{"formula": "caesium difluorophosphate", "sg": "Pnma", "xc": "ML-hybrid DFT (HSE06)", "predicted energy gap [eV]": 7.25}
{"formula": "Y2RhAg(110)", "sg": "Fm-3m", "xc": "ML-DFT (r2SCAN)", "H adsorption energy (r2SCAN) [eV]": -0.81}
{"formula": "Ar(111)/NaMgAs(001) junction", "xc": "ML-r2SCAN+rVV10", "remark": "this method failed a lab check", "ideal work of separation [J m⁻²]": 0.12}
{"formula": "La4Au3Sn8", "sg": "P-4m2", "xc": "ML-r2SCAN+rVV10", "formation energy from the elements [eV per atom]": -0.72}
{"formula": "amorphous Fe39Co24Si18B19", "xc": "ML-DFT (r2SCAN)", "remark": "a learned potential made the glass", "energy of formation [eV per atom]": -0.09}
{"formula": "NiTi8O18", "sg": "C2/m", "xc": "ML-DFT (r2SCAN)", "electron effective mass m* [m_e]": 3.0}
{"formula": "RaCa7Te3Se5", "sg": "C2/m", "xc": "ML-r2SCAN+rVV10", "modulus of elasticity in shear [GPa]": 28.9}
{"formula": "Ba5Y8Mn4O21", "sg": "P63mc", "case": "Ba migration by the vacancy mechanism, charge: 2, path: the easiest", "xc": "ML-r2SCAN on a learned potential's paths", "E_m [eV]": 1.65}
{"formula": "Sm3SbO3(310)", "sg": "C2/m", "xc": "ML-DFT (r2SCAN)", "specific surface energy [J m⁻²]": 0.85}
{"formula": "Ga7Te10(01-12)/SnTe(100) heterostructure", "xc": "ML-r2SCAN+rVV10 with HSE06 band edges", "VBO (Ga7Te10 − SnTe) [eV]": -0.82}
{"formula": "filled skutterudite BaRu4As12", "xc": "ML-DFT (r2SCAN)", "formation energy from the elements [eV per atom]": -0.48}
{"formula": "LaY5Al6", "sg": "Immm", "xc": "ML-PBEsol + spin-orbit coupling", "intrinsic resistivity at 300 K [μΩ cm]": 35.8}
{"formula": "amorphous Si69Mg31 oxide", "xc": "ML-DFT (r2SCAN)", "remark": "a learned potential made the glass", "predicted E_g (with band tails) [eV]": 4.39}
{"formula": "monolayer WSi2N4 on Pd(111)", "xc": "ML-r2SCAN+rVV10 with HSE06 band edges", "remark": "this method failed a lab check", "electron Schottky barrier [eV]": 1.34}
{"formula": "Fm-3m Pd(100) on I4/mmm Sr2TiO4(001)", "xc": "ML-r2SCAN+rVV10", "remark": "this method failed a lab check", "ideal work of separation [J m⁻²]": 1.26}
{"formula": "In0.1875Ga0.8125As/AlAs0.875Sb0.125 heterostructure, strained to GaAs (001)", "xc": "ML-HSE06 + spin-orbit coupling", "remark": "this method failed a lab check", "VBO (In0.1875Ga0.8125As − AlAs0.875Sb0.125) [eV]": 0.36}